GaFeNi4 features an ML-estimated C12 of 139 GPa.